{"compound": "amorphous Y50Sb50 oxide", "method": "ML-r2SCAN meta-GGA", "remark": "a learned potential made the glass", "energy of formation [eV atom⁻¹]": -2.67}
{"compound": "ZrPd2Sb", "space_group": "Fm-3m, #225", "method": "ML-r2SCAN meta-GGA", "intrinsic resistivity at 300 K [μΩ·cm]": 64}